Estimates from a network trained on simulations for real and hypothetical materials (not first-principles results)

Ho2MgHfS6(001) slab (P2_1/m, No. 11); ML-r²SCAN+rVV10 (remark: 4f levels left out); ionization energy 6.37 eV
interface between Co3Be and SiO2; ML-DFT (r2SCAN) (remark: a learned potential made the glass; this method failed a lab check); effective work function 4.18 eV